crystal & space group & system & theory & remark & result \\
\hline
potassium vanadyl phosphate & P4/n, tetragonal & (001)-oriented surface, from the bulk band edges & ML-r2SCAN+U & - & E_vac − E_VBM 3.94 eV \\
Al₃CdBO₇ & Cmcm, orthorhombic & - & ML-DFT-r2SCAN & - & electronic dielectric constant 3.12 \\
Mg₁₁Sn₄O₁₆ & C2, monoclinic & - & ML-r2SCAN+U & - & rigidity modulus 67 GPa \\
Al₂CdIn₂FeSn₄S₁₂ & P1, triclinic & - & ML-DFT-HSE06 & - & electronic dielectric constant 6.76 \\
rhombohedral Ni₃Se₂ (11-20)/cubic CsPbF₃ (100) & - & - & ML-r2SCAN+rVV10 with HSE06 band edges & this method failed a lab check & n-type barrier height 1.52 eV \\
PbSnO₃/SrHf₀.₂₅Zr₀.₇₅O₃ heterostructure on a (001) PbHfO₃ substrate & - & - & an ML model of a dielectric-dependent hybrid with spin–orbit coupling & this method failed a lab check & conduction band offset ΔEc (positive if lower in PbSnO₃) 2.03 eV \\
CuBe₄AlO₆ & P6₃/mmc, hexagonal & (10-12)-oriented surface & ML-DFT-r2SCAN & - & E_vac − E_VBM 4.41 eV \\
Y₆Mg₂N & Fm-3m, cubic & (331)-oriented surface & ML-DFT-r2SCAN & - & surface energy 1.16 J/m² \\
PtZn on Ga2AsSb(001) & - & - & ML-r2SCAN with HSE06 band edges & this method failed a lab check & n-type barrier height 0.10 eV \\
amorphous As56S39Se5 & - & - & ML-r2SCAN+D3 & a learned potential made the glass & predicted band gap (tail states excluded) 1.77 eV \\
ZrTa₂O₇ & Cm, monoclinic & - & ML-r2SCANh & - & ε(0) 29.5 \\
Ca₃Y₂Ga₂CuO₁₀ & P2₁, monoclinic & - & ML-r2SCAN+U & - & ε(0) 16.0 \\
Hf & P63/mmc & dilute Co solute & ML-DFT-r2SCAN & - & enthalpy of dissolution of the solute from its elemental form 1.07 eV \\
Ba₂HgSe₃ & Pnma, orthorhombic & (210)-oriented surface & ML-DFT-r2SCAN & - & E_vac − E_VBM 4.60 eV \\
NiAl (110)/ZnTiO₃ (10−14) interface & - & - & ML-r2SCAN+rVV10 & this method failed a lab check & ideal work of separation (W_sep) 1.22 J/m² \\
GaAs/Ga₀.₄₃₇₅Al₀.₅₆₂₅As heterostructure on a (001) GaP substrate & - & - & ML-HSE06 with spin–orbit coupling & this method failed a lab check & valence band offset ΔEv (positive if lower in Al₀.₅₆₂₅Ga₀.₄₃₇₅As) 0.35 eV \\